Machine-learning estimates, not calculations

[surrogate HSE06] aluminium nitride, chlorine atom occupying a nitrogen lattice site complexed with a beryllium atom occupying an aluminum lattice site (Cl_N–Be_Al) (remark: shallow levels aren't counted): trap depth E_c − E_t (1+/1-) = 0.28 eV
[ML-predicted HSE06] α-aluminum(III) oxide, sodium atom occupying an aluminum lattice site complexed with a calcium atom occupying an aluminum lattice site (Na_Al–Ca_Al) (remark: shallow levels aren't counted): trap depth E_c − E_t (2-/3-) = 5.7 eV
[ML-HSE06] zircon-type hafnium(IV) silicate, titanium atom occupying a hafnium lattice site complexed with a tantalum atom occupying a hafnium lattice site (Ti_Hf–Ta_Hf) (remark: shallow levels aren't counted): trap depth E_c − E_t (2-/3-) = 0.64 eV
[surrogate HSE06] elemental silicon, vanadium interstitial complexed with the lithium interstitial (remark: shallow levels aren't counted): trap depth E_c − E_t (1+/0) = 0.25 eV
[ML-predicted HSE06] beta-gallium sesquioxide, sodium atom occupying a gallium lattice site complexed with a calcium atom occupying a gallium lattice site (Na_Ga–Ca_Ga) (remark: shallow levels aren't counted): trap depth E_c − E_t (2-/3-) = 2.09 eV
[ML-predicted HSE06] gallium monophosphide, tantalum atom occupying a gallium lattice site complexed with a nitrogen atom occupying a phosphorus lattice site (Ta_Ga–N_P) (remark: shallow levels aren't counted): trap depth E_c − E_t (2+/1+) = 1.63 eV
[surrogate HSE06] 4H-carborundum, lithium interstitial complexed with a missing silicon atom (Liᵢ–V_Si) (remark: shallow levels aren't counted): trap depth E_c − E_t (1+/0) = 2.92 eV
[ML-estimated HSE06] hafnium zirconate (Pc, no. 7), interstitial oxygen complexed with a tellurium atom occupying an oxygen lattice site (Oᵢ–Te_O), ordered alloy (remark: shallow levels aren't counted): trap depth E_c − E_t (0/2-) = 2.85 eV
[surrogate HSE06] gallium monoarsenide, nitrogen interstitial complexed with a phosphorus atom occupying an arsenic lattice site (Nᵢ–P_As) (remark: shallow levels aren't counted): trap depth E_c − E_t (0/1-) = 0.68 eV
[surrogate HSE06] HfO2 (Pca21), Te on O's site next to Y on Hf's site (remark: shallow levels aren't counted): trap depth E_c − E_t (1+/1-) = 3.91 eV
[estimated HSE06] monoclinic zirconium(IV) oxide, interstitial oxygen complexed with the nickel interstitial (Oᵢ–Niᵢ) (remark: shallow levels aren't counted): trap depth E_c − E_t (3+/2+) = 4.4 eV
[ML-HSE06] wurtzite ZnO (P63mc), C on O's site next to Nb on Zn's site (remark: shallow levels aren't counted): trap depth E_c − E_t (1+/0) = 0.32 eV
[estimated HSE06] h-BN (P63/mmc), P on B's site next to interstitial Fe (remark: shallow levels aren't counted): trap depth E_c − E_t (1+/0) = 2.7 eV
[ML-HSE06] indium gallium zinc oxide (P2/m, no. 10), selenium atom occupying an oxygen lattice site complexed with a scandium atom occupying an indium lattice site (Se_O–Sc_In), ordered alloy (remark: shallow levels aren't counted): trap depth E_c − E_t (2+/1+) = 2.04 eV
[ML-predicted HSE06] carbon (Fd3̄m, no. 227), substitutional platinum complexed with substitutional aluminum (Pt_C–Al_C) (remark: shallow levels aren't counted): trap depth E_c − E_t (2-/3-) = 0.31 eV